Machine-learning estimates for materials that may not exist (not simulated directly).

## LaYGe₂(110) slab in Pmc2₁
ML-r2SCAN results
specific surface energy: 0.96 J/m2

## Sn₅SSe₄(110) slab in I4mm
ML-r²SCAN+rVV10 results
specific surface energy: 0.31 J/m2